Crystal & Symmetry & Method & Remark & Result \\
\hline
orthorhombic Re$_3$Al$_2$W$_3$ & Immm & ML-r²SCAN & - & bulk modulus B 282 GPa \\
1L-phosphorene contacted by TaN (110) & - & ML-r2SCAN+rVV10 with HSE06 band edges & this method failed a lab check & n-SBH 0.57 eV \\